Machine-learning estimates, not calculations

## α-quartz SiO2, interstitial Na immediately neighbouring a single Sc atom replacing Si
surrogate HSE06 results
fixed-charge binding energy (q = +1): 0.59 eV

## α-Al2O3 in R-3c, Be_Al substitutional defect next to a vacancy on the O sublattice
surrogate HSE06 results
complex binding energy, Be_Al(-1) + v_O(0) → Be_Al–v_O(-1): 0.14 eV

## Hf0.5Zr0.5O2 in hafnia's polar orthorhombic form, with Hf and Zr in alternate (001) planes, single Fe atom replacing Hf and a single Mn atom replacing Hf on neighbouring sites
ML-HSE06 results
pair binding energy for a Fermi level at the conduction band's bottom: -1.1 eV

## monoclinic HfO2, complex of the Fe interstitial and one P atom in place of a host Hf atom at nearest-neighbour separation
ML-HSE06 results
binding energy, neutral complex from neutral partners: 1.63 eV

## β-Ga2O3, C on Ga's site next to Ti on Ga's site
estimated HSE06 results
pair binding energy (C_Ga(+2) + Ti_Ga(+1) → C_Ga–Ti_Ga(+3)): -0.26 eV

## 2H-MoS2 in P63/mmc, P_Mo-Y_Mo complex
surrogate HSE06 results
binding energy of the -2 complex: 0.28 eV

## wurtzite GaN in P63mc, Ge_Ga-Zr_Ga complex
surrogate HSE06 results
binding energy (positive if they attract) (Ge_Ga(+1) + Zr_Ga(+1) + e⁻ → Ge_Ga–Zr_Ga(+1)): -0.38 eV

## crystalline InGaZnO4, with Ga and Zn ordered in rows, complex of N in place of one O atom and a Re atom occupying an In site
ML-HSE06 results
binding energy (attraction positive) for N_O(+4) + Re_In(+4) → N_O–Re_In(+8): -2.83 eV

## 4H-SiC in P63mc, Bi on Si's site next to interstitial vanadium (V, which isn't a vacancy)
ML-estimated DFT-HSE06 results
pair binding energy (isolated defects minus complex) for Bi_Si^+ + vanadium_i^+ → (Bi_Si–vanadium_i)^2+: 0.02 eV

## m-ZrO2, one Co atom in an interstitial position and one Mn atom in an interstitial position on neighbouring sites
ML-estimated HSE06 results
binding energy (positive if they attract) (Fermi level at mid-gap): 0.05 eV

## orthorhombic Si2N2O, 1NN complex of the K-on-Si substitution with an extra Co atom between lattice sites
surrogate HSE06 results
binding energy (attraction positive) for K_Si(-3) + Co_i(0) → K_Si–Co_i(-3): 1.31 eV

## zinc-blende ZnSe, nearest-neighbour pair of the Mg_Zn substitutional defect and substitutional Li on the Zn site
ML-predicted HSE06 results
binding energy (attraction positive) for Li_Zn(-1) + Mg_Zn(0) + h⁺ → Li_Zn–Mg_Zn(0): 0.04 eV

## fluorite CeO2, Ga occupying one Ce site adjacent to a vacancy left by a missing O atom
estimated HSE06 results
association energy for Ga_Ce(0) + v_O(+2) → Ga_Ce–v_O(+2): 0.84 eV

## diamond cubic Si, Cr atom at an interstitial site beside a Co atom at an interstitial site
ML-HSE06 results
binding energy (positive if they attract) (between neutral defects): 0.58 eV

## diamond-cubic Ge in Fd-3m, single As atom replacing Ge as a nearest neighbour of Se at a site normally held by Ge
ML-predicted HSE06 results
Fermi-level-dependent binding energy at mid-gap: -0.33 eV

## SiGe, ordered as zinc blende (the real alloy is random), As on Si's site next to interstitial C
ML-HSE06 results
binding energy for all-neutral constituents: 0.82 eV

## rhombohedral perovskite LaAlO3, Sb at a site normally held by Al next to an extra K atom between lattice sites
ML-estimated HSE06 results
binding energy at E_F = the conduction band's bottom: 0.22 eV

## rutile SnO2 in P42/mnm, Ca_Sn substitutional defect with Ag on the Sn sublattice as its nearest neighbour
ML-estimated HSE06 results
binding energy evaluated at mid-gap: 0.59 eV

## HfSiO4 in I41/amd, complex of Sr replacing a Si atom and a V_Hf vacancy
ML-HSE06 results
binding energy of the complex formed via Sr_Si(0) + v_Hf(0) → Sr_Si–v_Hf(0): 3.79 eV

## beta-Si3N4, nearest-neighbor pair of Y substituting for Si and a N_Si substitution
ML-predicted HSE06 results
energy lowering upon pairing, N_Si(+1) + Y_Si(0) → N_Si–Y_Si(+1): 1.88 eV

## bixbyite In2O3 in Ia-3, complex of the C interstitial and an interstitial Ni atom at nearest-neighbour separation
ML-predicted HSE06 results
binding energy (positive if they attract) (Fermi level at mid-gap): -1.75 eV

## zinc-blende GaP, single La atom replacing Ga and substitutional Zn on the Ga site on neighbouring sites
surrogate HSE06 results
energy gain upon La_Ga(0) + Zn_Ga(-1) → La_Ga–Zn_Ga(-1): 0.06 eV

## C in Fd-3m, Na occupying one C site next to the Ni_i defect
ML-HSE06 results
pair binding energy at total charge -2: 3.97 eV

## bulk hexagonal BN, magnesium substituting for boron next to interstitial potassium
estimated HSE06 results
fixed-charge binding energy for Mg_B(+1) + K_i(+1) → Mg_B–K_i(+2): 0.5 eV